Rough figures, taken from calculations and perturbed at random.

We report the approximate HSE06 hybrid DFT pairing energy (energy released on pairing) for neutral pair from neutral constituents for N on O's site next to P on Si's site in ZrSiO4 (I41/amd) as 4.3 eV.
According to approximate r2SCAN meta-GGA, the ε(+1/0) − Ev for the aluminum–fluorine complex (Al_Y–F_O) in C-type Y₂O₃ equals about 4.31 eV.
Question: For Mn in place of Al or Ga at the interface of Al0.25Ga0.75As on GaAs(001) (1.56×10¹⁴ per cm²), what is the segregation energy from bulk GaAs in approximate r2SCAN meta-GGA? Answer: 0.0 eV.
For the indium–vacancy complex (In_Zn–V_Zn) in wurtzite ZnO, the pairing energy (energy released on pairing) for neutral pair from neutral constituents at the approximate HSE06 hybrid DFT level of theory is 2.22 eV.
